Zn0.85Bi0.15 (space group Fm-3m) (RT): ML-estimated elastic constant C11 = 106 GPa
Product: In2Re2O7 (Fd-3m)
ML-estimated bulk modulus B: 231 GPa
Note that the room-temperature ML-estimated linear thermal expansion coefficient of Nb6AlSiC4 (P63/mmc) is 7.8 ppm/°C.
Here we consider Cs5Hg7, which has an ML-estimated temperature of fusion of 482 K.